Estimates from a network trained on simulations for real and hypothetical materials

* BP(001) contacted by Mo3Si: ML-r²SCAN specific interfacial energy 1.79 J m-2
* ZnO(10-10) contacted by Rh2Sn: ML-r²SCAN specific interfacial energy 1.19 J m-2
* PdGe on α-Ga2O3(0001): ML-r²SCAN specific interfacial energy 1.48 J m-2
* InP(110) contacted by TaIr3: ML-r²SCAN specific interfacial energy 1.13 J m-2